| Crystal | Theory | Remark | Vth change [V] |
|---|---|---|---|
| amorphous SiO2/HfO2 stack with an oxide layer whose cations are 75% magnesium and 25% tellurium | ML-r2SCAN | a learned potential made the glass; this method failed a lab check; the HfO2 is largely crystalline | -0.400 |
| amorphous SiO2/HfO2 stack with an oxide layer whose cations are 75% tellurium and 25% lanthanum | ML-r2SCAN | a learned potential made the glass; this method failed a lab check; the HfO2 is largely crystalline | -0.728 |
| amorphous SiO2/HfO2 stack with an oxide layer whose cations are 75% promethium and 25% gallium | ML-r2SCAN | a learned potential made the glass; this method failed a lab check; the HfO2 is largely crystalline | -0.436 |
| amorphous SiO2/HfO2 stack with an oxide layer whose cations are 75% terbium and 25% vanadium | ML-r2SCAN | a learned potential made the glass; this method failed a lab check; the HfO2 is largely crystalline | -0.314 |